# ML estimates

crystal	symmetry	method	result
CuH5B9Br5Na	Cmm2	ML-HSE	ion-clamped dielectric constant 3.11
barium pentafluoroaluminate	P212121	ML-r²SCAN	ion-clamped dielectric constant 2.22
AlTi(BO3)2	P2/c	ML-r²SCAN+U and HSE06	ion-clamped dielectric constant 3.35
SrPt2	P63/mcm	ML-HSE06, on the structure from r²SCAN	ion-clamped dielectric constant from the HSE06 hybrid functional 10.7
Ba6La3B3Pb4Cl2O18	P-1	ML-HSE	ion-clamped dielectric constant 3.82
NaSbSe2	C2/c	ML-r²SCAN	ion-clamped dielectric constant 9.3
LiBiSeS	R3m	ML-r²SCAN	high-frequency dielectric constant ε∞ (r2SCAN) 9.9
KBa3CrO6	R-3c	ML-HSE	ion-clamped dielectric constant 4.19
LiAg3Sc4S8	R-3m	ML-HSE	ion-clamped dielectric constant 7.05
GdBiSe3	P2/m	ML-HSE	ion-clamped dielectric constant 9.2
Rb2Li4O3	I4/mmm	ML-r²SCAN	high-frequency dielectric constant ε∞ (r2SCAN) 2.97
Ba8Sr7MgO16	R32	ML-r²SCAN	ion-clamped dielectric constant 3.73
Mn4O7	P-1	ML-HSE06, on the structure from r²SCAN	ion-clamped dielectric constant 7.17
Sr5OS4	I4	ML-HSE	ion-clamped dielectric constant 4.07
MgTeO4	I4/m	ML-HSE	ion-clamped dielectric constant 3.02
indium tantalate	P2/c	ML-HSE	ion-clamped dielectric constant 4.21
RbAg2SbO4	I-42m	ML-r²SCAN	high-frequency dielectric constant ε∞ (r2SCAN) 4.10
Rb3NbO4	Pnma	ML-r²SCAN	high-frequency dielectric constant ε∞ (r2SCAN) 2.64
Pb2PdMoO6	C2/m	ML-HSE	ion-clamped dielectric constant 6.02
BaSrZn2O4	C2/c	ML-r²SCAN	ion-clamped dielectric constant 3.83
Al2InCu3Sn3S12	I-4	ML-HSE	ion-clamped dielectric constant 6.14
PbDy2O4	Pnma	ML-HSE	ion-clamped dielectric constant 4.67
KRb3Mg4Sb4O16	P-1	ML-r²SCAN	high-frequency dielectric constant ε∞ (r2SCAN) 2.91
Ca2Be3Te5	Cmc21	ML-r²SCAN	high-frequency dielectric constant ε∞ (r2SCAN) 6.67
La(HF)(AlF4)2F	P21/m	ML-HSE	ion-clamped dielectric constant 2.06
LiNd2RuO6	P21/c	ML-r²SCAN and HSE06	ion-clamped dielectric constant 4.96
Sr6La2YNb3O18	C2/m	ML-HSE	ion-clamped dielectric constant 4.00
Li4(OH)3Cl	P21/m	ML-HSE	ion-clamped dielectric constant 2.17
Sr3Ti2VO9	C2/m	ML-HSE	ion-clamped dielectric constant 5.28
thorium(IV) phosphide	I-43d	ML-HSE	ion-clamped dielectric constant 17.6
NiGaF5	C2221	ML-HSE	ion-clamped dielectric constant 2.29
K3LiTa4O12	Im-3m	ML-r²SCAN	high-frequency dielectric constant ε∞ (r2SCAN) 4.95